Surrogate-model predictions for real and hypothetical materials (not simulated directly):

Q: What does ML-DFT (r2SCAN) give for SnCrRh6 [P4/mmm]?
A: The Drude plasma energy ħΩ_p is 4.33 eV.

Q: What does ML-DFT (r2SCAN) give for Zr2Ni [I4/mcm]?
A: The Drude plasma energy ħΩ_p is 3.10 eV.